Estimates, from a fitted model

For each compound: ML-estimated band gap [eV]; ML-estimated Debye temperature [K]; ML-estimated enthalpy of formation [eV atom⁻¹]; ML-estimated T_m [kelvin]
HfGa₂Se₅ (hafnium gallium selenide) = 1.58 210 -1.02 1300
Nd₃GaCuSe₇ (neodymium gallium copper selenide) = 1.82 240 -1.59 1500
Sr₀.₀₃Ba₀.₉₇O (strontium barium oxide) = 4.24 290 -2.86 2200
LaW₀.₂Mo₀.₈N₃ (lanthanum tungsten molybdenum nitride) = 1.24 400 -1.04 1800
Cd0.8Ga0.2Te0.9Sb0.1 = 1.25 170 -0.44 1100
ordered K₀.₅Li₀.₅Br = 7.03 190 -1.94 830
LiNO₂ = 3.13 360 -1.00 520
AgCaNa₉Sb₃As = 1.18 260 -0.58 1100
Hg₃In₆Sb₂Te₃S₁₂ = 1.81 180 -0.47 990
KCu2O2 = 2.00 280 -1.07 1200
Ba₅.₉₇Ca₀.₀₃Zn₆ZrO₁₄ = 3.86 340 -2.58 1800
ScH₃C₂.₉₅Ba₀.₀₅O₆ = 5.15 370 -1.53 660
Sr₂NbFeO₆ (strontium niobium iron oxide) = 2.12 480 -2.91 2100
Rb₄GeAs₄Se₁₂ = 1.62 150 -0.59 720
MnRb₅B₅S₁₁ = 2.87 200 -1.01 870
SiScCuS3 = 1.77 350 -1.21 1300